Every entry in this file is a machine-learned estimate of what the listed functional would return, not a calculated or measured result. Some random noise has been added.

Next is Fe_{Hf}–H_{O} in o-HfO2 (#29), where ML-estimated HSE06 hybrid DFT puts the binding energy (positive if they attract) (between neutral defects) at 1.20 eV.
For a system consisting of Fe on Si's site next to Zr on Si's site in zinc-blende SiGe (F-43m, an ordered alloy), the ML-estimated HSE06 hybrid DFT binding energy (positive if they attract) (between neutral defects) is 1.2 eV.
Going by ML-estimated r2SCAN meta-GGA, the interfacial segregation energy for the NbN/Si(001) interface with Te on the Si sublattice (remark: an idealized interface) should be -2.8 eV.
Note that the ML-estimated r2SCAN+rVV10 interfacial work of separation (both surfaces relaxed, impurity retained by the one that binds it more strongly) for the Sn(100)/wolframite-type ZnWO4(010) interface after the addition of a sheet density of 6.6e14 P atoms per cm² (remark: this method failed a lab check: a work of adhesion's change between two substrates) is 0.5 J m-2.
Result for S on the O site neighboring S on the O site (SO–SO) in cassiterite (SnO2), ML-estimated HSE06 hybrid DFT level, complex binding energy (neutral defects, > 0 is attractive): -0.6 eV.
If you need the best-site segregation energy (interface minus semiconductor interior) for one Li atom in an interstitial position at the interface between Pt and Ge(001) (remark: an idealized interface), ML-estimated r2SCAN meta-GGA gives -1.4 eV.
The ML-estimated r2SCAN+rVV10 number for the work of separation (relaxed separated slabs minus the joined interface, per unit area, with the impurity on its preferred side) of the Al(111)/calcium hexaboride-type LaB6(111) interface after the addition of F at 3/4 monolayer coverage (remark: this method has passed no lab check, and failed one on pairs that react) is about 0.7 J m-2.
Question: For Ba on Si's site next to F on Si's site in diamond cubic Si (Fd-3m), what is the E_bind (positive if bound) for neutral pair from neutral constituents in ML-estimated HSE06 hybrid DFT? Answer: about 3.5 eV.
Here the dopant segregation energy (best interface site relative to the semiconductor interior, negative if the interface is preferred) for a single Nb interstitial at the interface between Ga and Si(111) (remark: an idealized interface) is given by ML-estimated r2SCAN meta-GGA as -2.30 eV.
Result for one Al atom in place of a host Si atom at the interface that SiGe(110) forms with V3Si (remark: an idealized interface), ML-estimated r2SCAN meta-GGA level, minimum segregation energy (interface minus semiconductor interior, at the most favourable site): -0.58 eV.
The value we adopt for the ML-estimated HSE06 hybrid DFT binding energy E$_b$ (positive means attraction) for neutral pair from neutral constituents of a Pt–Ag defect pair (Pt$_{\mathrm{i}}$–Ag$_{\mathrm{Si}}$) in zinc-blende Si$_{0.5}$Ge$_{0.5}$ (F-43m, #216, ordered arrangement of the alloy atoms) is 1.3 eV.
For a film of Ru(0001) on litharge-type PbO(001) with a sheet density of 4.2e14 Ti atoms per cm² at the interface (remark: this method failed a lab check: a work of adhesion's change between two substrates), the relaxed work of separation expected from ML-estimated r2SCAN+rVV10 is 1.7 J m-2.
[ML-estimated r2SCAN meta-GGA] The interfacial segregation energy (energy at the preferred interface site, taking the semiconductor interior as zero) for substitutional Ge at the interface between Zn and Si(111) (remark: an idealized interface) is 0.1 eV.
In the case of one Ru atom in an interstitial position held at the vacancy-dopant cluster Al3V in diamond-cubic Ge (#227), the interstitial detachment energy (cost of moving the added interstitial far from the cluster, all species neutral) from ML-estimated HSE06 hybrid DFT is 2.83 eV.
In the case of a complex of one vacancy and two Zn and two C on adjoining lattice sites in silicon, the total neutral-cluster binding energy from ML-estimated HSE06 hybrid DFT is 4.54 eV.
For reference, the ML-estimated HSE06 hybrid DFT binding energy (> 0 is attractive) for neutral pair from neutral constituents for a pair made of Na in an interstitial position and a Na atom occupying a Ge lattice site in zinc-blende SiGe (F-43m, ordered mixed crystal) is 1.99 eV.
